Surrogate-model predictions

When the Li₃PO₄(110)/Pd(001) interface is calculated with ML-r²SCAN+rVV10 (remark: this method failed a lab check: a work of adhesion's change between two substrates), the interfacial work of separation is 0.63 J m⁻².
We ran ML-r²SCAN+rVV10 on SiO₂(001) (P4₁2₁2) on top of cubic KCl(100) and found that its interfacial work of separation is 0.79 J m⁻².
When bcc Li(111) on top of cubic LaNi₂(111) is calculated with ML-r²SCAN+rVV10, the interfacial work of separation is 1.66 J m⁻².
When bcc Nb(100) on top of rhombohedral NaTlO₂(10-14) is calculated with ML-r²SCAN+rVV10 (remark: this method failed a lab check: work of separation), the interfacial work of separation is 4.27 J m⁻².